Q: What does ML-r2SCAN+rVV10 give for amorphous aluminum hafnium indium oxynitride (Hf/(Al+Hf+In) = 0.39, In/(Al+Hf+In) = 0.21, N/(N+O) = 0.09) (remark: a learned potential made the glass)?
A: The gravimetric density is 6.83 g/cm3.

Q: What does ML-r2SCAN give for crystalline HfMoC2/a-HfO2, with 7 O/nm² at the interface (remark: a learned potential made the glass; this method failed a lab check)?
A: The EWF is 4.10 eV.

Q: What does ML-HSE06 give for Ge4 O4 S4 Si1 Te2 in I-4?
A: The predicted band-gap energy is 3.11 eV.

Task: estimate the ML-HSE06 result for a Sn_Sb center in Ba2 Ca1 Sb4 in Fdd2 (remark: further charges may be stable).
Answer: E(0/+1) - E_VBM 0.15 eV